| crystal | space group | method | ρλ along the worst axis [×10⁻¹⁶ Ω m²] |
|---|---|---|---|
| CaLaYGe7Pd2 | Cmmm | ML-r²SCAN | 52 |